These calculated values have been blurred a little, so none is exact

α-quartz SiO2, C on Si's site next to Ga on Si's site / approximate HSE06 (remark: the host may rearrange around C_Si–Ga_Si(+1)) / energy released by the reaction C_Si(+1) + Ga_Si(0) → C_Si–Ga_Si(+1): 1.11 eV
monoclinic HfO2, nearest-neighbour configuration of Ba occupying one Hf site and Y substituting for Hf / approximate HSE06 / charge-conserving binding energy for Ba_Hf(-2) + Y_Hf(-1) → Ba_Hf–Y_Hf(-3): -0.42 eV
monoclinic ZrO2 [P21/c], N occupying one O site with a single H interstitial as its nearest neighbour / approximate HSE06 / binding energy for E_F pinned at the conduction band's bottom: -0.42 eV
BN [F-43m], Be on the B sublattice adjacent to C on the B sublattice / approximate HSE06 / reaction energy gain for Be_B(-1) + C_B(+1) → Be_B–C_B(0): 0.91 eV
zinc-blende GaAs [F-43m], B on Ga's site next to B on Ga's site / approximate HSE06 / binding energy at E_F = the valence band's top: -0.36 eV
hafnon, HfSiO4, F_O-N_O complex / approximate HSE06 / equilibrium binding energy at mid-gap: 0.54 eV
β-Ga2O3, N in place of one O atom beside Li replacing a Ga atom / approximate HSE06 / pair binding energy at total charge +2: 3.6 eV
theta-Al2O3, N on the O sublattice next to Si substituting for Al / approximate HSE06 / neutral binding energy: 4.89 eV
2H-WSe2, O on Se's site next to a vacancy of W / approximate HSE06 / binding energy (positive if they attract) (O_Se(0) + v_W(-3) → O_Se–v_W(-3)): 0.29 eV
α-SnO [P4/nmm], In substituting for Sn as a nearest neighbour of the N-on-O substitution / approximate HSE06 / binding energy for E_F pinned at mid-gap: -0.36 eV
diamond cubic Si, Al substituting for Si and one Au atom in place of a host Si atom on neighbouring sites / approximate HSE06 / binding energy associated with Al_Si(-1) + Au_Si(0) → Al_Si–Au_Si(-1): 1.13 eV
bixbyite In2O3, Hf_In-V_In complex / approximate HSE06 / complex binding energy for total charge -2: 1.5 eV
β-Si3N4, H_i-O_i complex / approximate HSE06 / defect-pair binding energy for H_i(+1) + O_i(0) → H_i–O_i(+1): 0.3 eV
crystalline InGaZnO4, with Ga and Zn ordered in rows, Sn on the Ga sublattice paired with N at a site normally held by O at nearest-neighbour distance / approximate HSE06 / binding energy (Fermi level at mid-gap): 0.11 eV
C-type Y2O3, substitutional Zr on the Y site and H at an interstitial site side by side / approximate HSE06 / binding energy for Zr_Y(+1) + H_i(-1) → Zr_Y–H_i(0): 0.62 eV
rock-salt MgO, B on Mg's site next to Ga on Mg's site / approximate HSE06 / binding energy evaluated at mid-gap: 0.06 eV
wurtzite GaN [P63mc], As_N-F_i pair / approximate HSE06 (remark: As_N–F_i can rearrange into a lower defect; the host may rearrange around As_N–F_i(+3); F_i can rearrange into a lower defect) / binding energy (positive if they attract) (As_N(+1) + F_i(+1) + h⁺ → As_N–F_i(+3)): 3.01 eV
fluorite CaF2, complex of Y replacing a Ca atom and an extra, interstitial F atom / approximate HSE06 (remark: the host may rearrange around Y_Ca–F_i(-2); the host may rearrange around Y_Ca(-1)) / binding energy at E_F = the conduction band's bottom: -0.5 eV
wurtzite ZnO, nearest-neighbour pair of substitutional Ag on the Zn site and substitutional Mg on the Zn site / approximate HSE06 / pair binding energy at total charge +1: 0.41 eV
wurtzite AlN [P63mc], vacancy on the Al sublattice as a nearest neighbour of the Y-on-Al substitution / approximate HSE06 (remark: Y_Al–v_Al can rearrange into a lower defect; v_Al can rearrange into a lower defect) / reaction energy gain for Y_Al(0) + v_Al(-3) → Y_Al–v_Al(-3): 0.4 eV
2H-MoS2, F on S's site next to a vacancy of S / approximate HSE06 / binding energy (Fermi level at the conduction band's bottom): 0.2 eV
zinc-blende GaP, one Te atom in place of a host P atom immediately neighbouring one O atom in place of a host P atom / approximate HSE06 (remark: the host may rearrange around O_P–Te_P(0)) / binding energy (positive if they attract) (between neutral defects): 2.22 eV
diamond-cubic Ge, complex of substitutional P on the Ge site and the C_Ge substitutional defect at nearest-neighbour separation / approximate HSE06 / complex binding energy with E_F at mid-gap: -0.84 eV
zinc-blende CdTe, gallium on the cadmium site next to a tellurium vacancy / approximate HSE06 / complex binding energy for total charge -1: 0.63 eV
zinc-blende ZnS [F-43m], one Cl atom in place of a host S atom next to a single Cl atom replacing S / approximate HSE06 / binding energy for E_F pinned at the valence band's top: -0.23 eV
zinc-blende BAs, Be occupying one B site and an empty B lattice site side by side / approximate HSE06 / binding energy (positive if they attract) (Fermi level at mid-gap): -0.38 eV
wurtzite BeO, Li_Be-Li_Be complex / approximate HSE06 / binding energy (attraction positive) for Li_Be(0) + Li_Be(0) → Li_Be–Li_Be(0): 0.53 eV
alpha-quartz GeO2 [P3121], Al_Ge-Y_Ge complex / approximate HSE06 (remark: Al_Ge–Y_Ge can rearrange into a lower defect; Y_Ge can rearrange into a lower defect) / pair binding energy at total charge -1: 0.24 eV
sinoite (Si2N2O), P in place of one Si atom beside a C_N substitution / approximate HSE06 / binding energy with pair and constituents neutral: 4.73 eV
4H-SiC, nearest-neighbor pair of substitutional C on the Si sublattice and C at a Si site / approximate HSE06 / complex binding energy for total charge +1: 0.03 eV
Hf0.5Zr0.5O2 in hafnia's polar orthorhombic form, with Hf and Zr in alternate (001) planes, substitutional Sc on the Hf site paired with one W atom in place of a host Hf atom at nearest-neighbour distance / approximate HSE06 (remark: some electrons of Sc_Hf–W_Hf(-5) may be the host's own; some electrons of W_Hf(-4) may be the host's own) / binding energy (positive if they attract) (Sc_Hf(-1) + W_Hf(-4) → Sc_Hf–W_Hf(-5)): -0.5 eV
zinc-blende SiGe [F-43m], one B atom in place of a host Ge atom immediately neighbouring one F atom in an interstitial position, an ordered alloy / approximate HSE06 (remark: B_Ge–F_i can rearrange into a lower defect; F_i can rearrange into a lower defect) / binding energy of the pair in charge state -2: -0.39 eV